Output of a DFT surrogate for materials that may not exist (not first-principles results).

Formula & Symmetry & Theory & ħω_p (max) [eV] \\
\hline
Ba4LiGe9Ir3Pd & Pmma & ML-r²SCAN & 3.7 \\
orthorhombic Al$_3$RhPd & #63 & ML-r²SCAN & 5.7 \\
rhombohedral LaZrGe$_2$ & #160 & ML-r²SCAN+rVV10 & 3.1 \\
orthorhombic ZnAuGeTe$_3$ & #63 & ML-r²SCAN+rVV10 & 3.6 \\
hexagonal Ca$_2$Tc$_{10}$Te$_4$W$_3$ & #191 & ML-r²SCAN & 3.7 \\
orthorhombic Sr$_2$CuAl & #44 & ML-r²SCAN & 4.6 \\
Rh2F3 & Imm2 & ML-r²SCAN+U & 4.4 \\
monoclinic Ba$_8$IrCo$_2$Pt & #10 & ML-r²SCAN & 1.7 \\